Surrogate-model predictions

compound  functional  remark  result
hexagonal C(0001) deposited on monoclinic MgV2O6(001)  ML-r²SCAN+rVV10  this method failed a lab check: work of separation  ideal work of separation (W_sep) 0.27 J/m²
monoclinic Pt3Si(11-1) deposited on TaN(11-20) [P-62m]  ML-r²SCAN+rVV10  -  ideal work of separation (W_sep) 1.86 J/m²
P63/mmc ZrNi3(0001) on Fm-3m Ca(111)  ML-r²SCAN+rVV10  -  ideal work of separation (W_sep) 2.42 J/m²
fcc Al(110) deposited on α-NdB3O6(10-1)  ML-r²SCAN+rVV10  this method failed a lab check: work of separation  ideal work of separation (W_sep) 0.68 J/m²
P-3m1 Ta2C(0001) on P6/mmm LaCu2(10-11)  ML-r²SCAN+rVV10  -  ideal work of separation (W_sep) 3.31 J/m²
fluorite-type PrH2(111) deposited on tetragonal Ti2N(111)  ML-r²SCAN+rVV10  -  ideal work of separation (W_sep) 2.03 J/m²
orthorhombic Ti3B4(001) deposited on tetragonal SnO2(100)  ML-r²SCAN+rVV10  this method failed a lab check: work of separation  ideal work of separation (W_sep) 3.79 J/m²
WC-type ZrTe(10-11) deposited on trigonal MgBr2(0001)  ML-r²SCAN+rVV10  this method failed a lab check: work of separation  ideal work of separation (W_sep) 0.43 J/m²
C15 MgCu2(100) deposited on rhombohedral Fe2O3(10-11)  ML-r²SCAN+rVV10  this method failed a lab check: work of separation  ideal work of separation (W_sep) 2.7 J/m²
A15 Nb3Au(110) deposited on L12 VIr3(110)  ML-r²SCAN+rVV10  -  ideal work of separation (W_sep) 6.06 J/m²
P-62m TaN(10-11) on Cmce Bi2TeO6(010)  ML-r²SCAN+rVV10  this method failed a lab check: work of separation  ideal work of separation (W_sep) 3.75 J/m²
tetragonal AgInS2(110) deposited on tetragonal CdSiAs2(110)  ML-r²SCAN+rVV10  -  ideal work of separation (W_sep) 1.27 J/m²
Pnma ZrGe(001) on P-3m1 Pr2O2Se(0001)  ML-r²SCAN+rVV10  this method failed a lab check: work of separation  ideal work of separation (W_sep) 1.57 J/m²
cubic ZrRu(100) deposited on cubic SrCl2(111)  ML-r²SCAN+rVV10  this method failed a lab check: work of separation  ideal work of separation (W_sep) 0.86 J/m²
P6/mmm LaZn5(10-10) on P63mc MoN(10-11)  ML-r²SCAN+rVV10  -  ideal work of separation (W_sep) 2.69 J/m²
anti-ThCr2Si2-type La2BiO2(103) deposited on cubic TiN(100)  ML-r²SCAN+rVV10  -  ideal work of separation (W_sep) 1.11 J/m²
trigonal Ta2C(0001) deposited on hexagonal SrAg5(0001)  ML-r²SCAN+rVV10  -  ideal work of separation (W_sep) 3.05 J/m²
hexagonal MoN(10-10) deposited on orthorhombic PbBi2S4(001)  ML-r²SCAN+rVV10  this method failed a lab check: work of separation  ideal work of separation (W_sep) 1.5 J/m²
Pm-3m ErMg(100) on P4/mmm FePt(001)  ML-r²SCAN+rVV10  -  ideal work of separation (W_sep) 3.95 J/m²
cementite-type Cr3C(010) deposited on cubic MgAg(111)  ML-r²SCAN+rVV10  -  ideal work of separation (W_sep) 3.17 J/m²
tetragonal CoGa3(001) deposited on rock-salt TbTe(100)  ML-r²SCAN+rVV10  -  ideal work of separation (W_sep) 1.64 J/m²
P-6m2 WN(0001) on Cmcm ScSi(111)  ML-r²SCAN+rVV10  -  ideal work of separation (W_sep) 4.53 J/m²
hexagonal Nb5N6(10-10) deposited on tetragonal Nb5Si3(100)  ML-r²SCAN+rVV10  -  ideal work of separation (W_sep) 4.4 J/m²
Na(110) bonded to wurtzite-structured AlN(10−10)  ML-r²SCAN+rVV10  this method failed its lab check  separation work 1.01 J/m²
Pnma SrZnO2(001) on Fd-3m C(111)  ML-r²SCAN+rVV10  -  ideal work of separation (W_sep) 3.14 J/m²
cubic Fe3O4(100) deposited on cubic LiBr(100)  ML-r²SCAN+rVV10  this method failed a lab check: work of separation  ideal work of separation (W_sep) 0.6 J/m²
tetragonal Nb5Ge3(110) deposited on cubic YZn(100)  ML-r²SCAN+rVV10  -  ideal work of separation (W_sep) 3.3 J/m²
P42/ncm AuI(001) on Pnma ThSe2(100)  ML-r²SCAN+rVV10  -  ideal work of separation (W_sep) 0.18 J/m²
NaTl-type LiGa(111) deposited on hexagonal GaS(0001)  ML-r²SCAN+rVV10  this method failed a lab check: work of separation  ideal work of separation (W_sep) 0.43 J/m²
L21 Co2FeAl(110) deposited on L12 ThRh3(111)  ML-r²SCAN+rVV10  -  ideal work of separation (W_sep) 3.86 J/m²
Fm-3m NdTe(100) on P21/c La2SiO5(010)  ML-r²SCAN+rVV10  this method failed a lab check: work of separation  ideal work of separation (W_sep) 0.83 J/m²
hexagonal Tc(0001) deposited on rutile RuO2(101)  ML-r²SCAN+rVV10  -  ideal work of separation (W_sep) 3.59 J/m²